ordered Zr$_{0.25}$Ti$_{0.75}$Re (Im$\bar{3}$m, no. 229) by ML-PBEsol -> bulk modulus B 239 GPa
TiIrZn$_{2}$ (P2$_{1}$, no. 4), (100) surface plane by ML-RPBE -> RPBE-calculated hydrogen adsorption energy ΔE_H* -0.3 eV